Approximate values from a learned model for real and hypothetical materials.

We ran ML-r²SCAN on Ti5Ir6Ga intermetallic [#71] and found that its Drude plasma frequency is 3.49 eV.
When hafnium tungsten oxide (Hf2WO7) [#4] is calculated with ML-r²SCAN+rVV10, the E_form is -3.20 eV atom⁻¹.
When Zn5AlNi6 intermetallic [#15] is calculated with ML-r²SCAN, the E_form is -0.28 eV atom⁻¹.
When the (01-1) surface of PtTi2O6 [P1] is calculated with ML-r²SCAN+U, the surface energy σ is 1.28 J/m².
We ran ML-r²SCAN+rVV10 with HSE06 band edges on CuPd(110) on In2O3(110) (bixbyite structure) and found that its n-type barrier height is 0.21 eV.
When Na(110) on ZrN(110) (rock salt structure) is calculated with ML-r²SCAN+rVV10 (remark: this method failed a lab check), the separation work is 1.48 J/m².
We ran ML-r²SCAN+rVV10 on BaCaMnSe3 [Cmcm] (remark: without LO-TO splitting) and found that its maximum zone-center phonon frequency (no LO-TO splitting) is 258 1/cm.
When glassy Si19.8Ti9.2B5.1O65.8 is calculated with ML-r²SCAN with HSE06's shift (remark: a learned potential made the glass; this method failed a lab check), the estimated optical band gap (Tauc) is 4.84 eV.
We ran ML-r²SCAN+rVV10 on Cs2KTaPo4 [I-42m] and found that its estimated energy gap is 1.35 eV.
We ran ML-r²SCAN+rVV10 on the As(01-12)/WS2 monolayer junction and found that its unrelaxed work of separation W_sep is 0.36 J/m².
We ran ML-r²SCAN on a (010)-oriented surface of CoGa2Al intermetallic [#63] and found that its electron work function is 4.51 eV.
When MnCoIrPr intermetallic [#129] is calculated with ML-r²SCAN, the bulk modulus K is 111 GPa.
When CaSc2S4 [P2/m] (at 300 K) is calculated with ML-r²SCAN+rVV10, the isotopically pure lattice thermal conductivity is 7.2 W m-1 K-1.
We ran ML-r²SCAN+rVV10 on Ca5TeSe4 [#71] (temp. 300 K) and found that its isotopically pure lattice thermal conductivity is 8.9 W m-1 K-1.
When Sb2SiO5 [Cmc21] is calculated with ML-r²SCANh, the static relative permittivity is 18.0.
We ran ML-r²SCAN on a (10-2)-oriented surface of titanium gallium nitride (Ti2Ga2N) [#11] and found that its r²SCAN ΔE_ads(H) is -0.47 eV.
We ran ML-HSE06+D3 on strontium calcium lead sulfide (Sr6CaPbS8) [#8] and found that its E_form is -2.16 eV atom⁻¹.
When a neutral Te vacancy in Mg3BeCd2Te4S2 [Pmn21] (Te-rich) is calculated with ML-r²SCAN+rVV10, the energy of formation is 2.78 eV.
We ran ML-r²SCAN on the B impurity in Co at T = 850 K and found that its ΔG_seg at grain boundaries is -1.42 eV.
We ran ML-r²SCAN on LaCu2 deposited on Ge(100) and found that its interfacial energy is -1.07 J/m².
We ran ML-r²SCAN on La2PdPt intermetallic [#11] and found that its estimated energy gap is 0.00 eV.
We ran ML-r²SCAN with HSE06's shift on glassy Al34.1Ti3.9La1.2O60.8 (remark: a learned potential made the glass; this method failed a lab check) and found that its estimated optical band gap (Tauc) is 4.43 eV.
We ran ML-r²SCAN on a (010)-oriented surface of scandium indium tin oxide (Sc3In2Sn3O6) [#14] and found that its r²SCAN ΔE_ads(O) is 0.12 eV.
When MoP2(010)/KPrO2(0001) is calculated with ML-r²SCAN+rVV10 with HSE06 band edges (remark: this method failed a lab check; 4f levels left out), the n-type barrier height is 4.26 eV.